A fitted model's guesses

We ran ML-r2SCAN+rVV10 on amorphous SbSe (atomic ratio Sb:Se = 65:35) (remark: a learned potential made the glass) and found that its density is 5.74 g/cm^3.
When Pb2ScF7 (P4/mmm) is calculated with ML-HSE06, the predicted electronic band gap is 5.77 eV.
We ran ML-r2SCAN on AuFeIr4Ga2 (P4/mmm) and found that its Drude plasma frequency is 4.51 eV.
When the interface of In0.125Ga0.875As0.25Sb0.75 with In0.1875Al0.6875Ga0.125As0.125Sb0.875 on a (001) In0.25Ga0.75As substrate is calculated with ML-HSE06 + spin-orbit coupling (remark: this method failed a lab check), the conduction band offset of the second layer with respect to the first layer is 0.04 eV.
When a pair of Ga_Cu and Cu_Ga antisite defects in CuGaTe2 (I-42d) (charge: 0) is calculated with ML-r2SCAN+rVV10, the formation energy of a close antisite pair is 0.68 eV.
We ran ML-r2SCAN+rVV10 on LiPdPb4 (I4/mcm) and found that its B_0 is 55 GPa.
When a chromium atom occupying a bismuth lattice site (Cr_{Bi}) in Sr2BiV3O11 (P-1) is calculated with ML-HSE06 (remark: further charges may be stable), the (+/0) charge transition level above the VBM is 1.08 eV.
We ran an ML model of a learned potential on amorphous Ga–Sc–O–N (21.7 at.% Ga, 21.7 at.% Sc, 39.6 at.% O and 17 at.% N) and found that its density is 4.21 g/cm^3.